| Formula | Theory | Remark | Density [g/cm³] |
|---|---|---|---|
| Ta2O5–WO3 glass (48.1 mol% Ta2O5, 51.9 mol% WO3) | ML-r²SCAN+rVV10 | a learned potential made the glass | 6.56 |
| amorphous Ge21Te22Se57 | ML-r²SCAN+rVV10 | a learned potential made the glass | 4.53 |
| Zr59N29Ta12 glass | ML-r2SCAN meta-GGA | a learned potential made the glass | 7.70 |
| Ta2O5–SiO2–ZrO2 glass (49.3 mol% Ta2O5, 35.8 mol% SiO2, 14.9 mol% ZrO2) | ML-r²SCAN+rVV10 | a learned potential made the glass | 6.08 |